# Output of a DFT surrogate for possibly hypothetical materials (not calculations)

We ran ML-DFT (r2SCAN) on Bi₂O₅S₂Zr₂ (I4/mmm) (remark: without LO-TO splitting) and found that its highest-frequency Γ mode without LO–TO splitting is 751 1/cm.
We ran ML-DFT (r2SCAN) on Cr2GeTe4 (Fd-3m) (remark: without LO-TO splitting) and found that its highest-frequency Γ mode without LO–TO splitting is 225 1/cm.
We ran ML-r²SCAN+U on HfMnO₃ (R3̄) (remark: without LO-TO splitting) and found that its highest-frequency Γ mode without LO–TO splitting is 661 1/cm.
When Ga₂HfSc₄Se₁₂Th (R3) is calculated with ML-DFT (r2SCAN) (remark: without LO-TO splitting), the highest-frequency Γ mode without LO–TO splitting is 275 1/cm.
We ran ML-DFT (r2SCAN) on K₄Te₄Zr (P2₁/c) (remark: without LO-TO splitting) and found that its highest-frequency Γ mode without LO–TO splitting is 230 1/cm.
When NiPd₃Zr₅ (P6₃/mcm) is calculated with ML-DFT (r2SCAN) (remark: without LO-TO splitting), the highest-frequency Γ mode without LO–TO splitting is 233 1/cm.
We ran ML-DFT (r2SCAN) on BCs₃O₃ (Pma2) (remark: without LO-TO splitting) and found that its highest-frequency Γ mode without LO–TO splitting is 1283 1/cm.
When Na2KCoF6 (Immm) is calculated with ML-r²SCAN+U+rVV10 (remark: without LO-TO splitting), the highest-frequency Γ mode without LO–TO splitting is 552 1/cm.
When Cd₂GeS₄ (R3) is calculated with ML-r²SCAN+rVV10 (remark: without LO-TO splitting), the highest-frequency Γ mode without LO–TO splitting is 396 1/cm.
When Hf2PbO6 (P-31m) is calculated with ML-DFT (r2SCAN) (remark: without LO-TO splitting), the highest-frequency Γ mode without LO–TO splitting is 657 1/cm.
When C₁₆H₁₄ (P2₁) is calculated with ML-DFT (r2SCAN) (remark: without LO-TO splitting), the highest-frequency Γ mode without LO–TO splitting is 3298 1/cm.
We ran ML-HSEsol on YTi2Ge2F19 (P-3m1) (remark: without LO-TO splitting) and found that its highest-frequency Γ mode without LO–TO splitting is 789 1/cm.
When Bi₂Hg₄S₃SeTe₃ (Pmn2₁) is calculated with ML-r²SCAN+rVV10 (remark: without LO-TO splitting), the highest-frequency Γ mode without LO–TO splitting is 274 1/cm.
We ran ML-DFT (r2SCAN) on AgCu₂S₄Sb (I4̄) (remark: without LO-TO splitting) and found that its highest-frequency Γ mode without LO–TO splitting is 325 1/cm.
When Tm2Te5O13 (P-1) is calculated with ML-r²SCAN+rVV10 (remark: without LO-TO splitting), the highest-frequency Γ mode without LO–TO splitting is 810 1/cm.
We ran ML-r²SCAN+rVV10 on CuLi₃SrTe₃ (R3m) (remark: without LO-TO splitting) and found that its highest-frequency Γ mode without LO–TO splitting is 353 1/cm.